Within ML-r2SCAN+U and HSE06, Ni2(OH)3Br [#12] is found to have an electronic permittivity of 3.29.
Mo(110) bonded to thortveitite-type Y2Si2O7(110) was studied in ML-r2SCAN+rVV10 with HSE06 band edges, where its electron barrier equals 1.94 eV.
The (11-20) surface plane of WGe2 [#180] was studied in ML-r2SCAN, where its surface energy equals 1.22 J/m2.
Within ML-r2SCAN, ZnSiSbP [R3m] is found to have an electron effective mass of 0.29 m_e.
Within ML-r2SCAN, the (001) surface plane of BaFe2S4 [#125] is found to have an ionization potential of 4.62 eV.
Fm-3m Ir2P(111) on I-42d SiO2(101) was studied in ML-r2SCAN+rVV10 with HSE06 band edges (remark: this method failed a lab check), where its electron barrier equals 3.84 eV.
The (213) surface plane of Li5SbS [#109] was studied in ML-r2SCAN, where its surface energy equals 0.52 J/m2.
the GaN–MgxZn1−xO (x = 0.375) heterointerface, coherently strained to (0001)-oriented In0.375Ga0.625N was studied in ML-HSE06 with spin–orbit coupling (remark: this method failed a lab check), where its electron barrier from the first layer into the second equals 0.25 eV.